# Estimates from a network trained on simulations for possibly hypothetical materials (not simulated directly)

With ML-r2SCAN+rVV10, we obtain for AlLaBON glass (33.2 at.% Al, 6.8 at.% La, 5.5 at.% B, 27.3 at.% O and 27.3 at.% N) (remark: a learned potential made the glass) a formation energy of -2.25 eV/atom.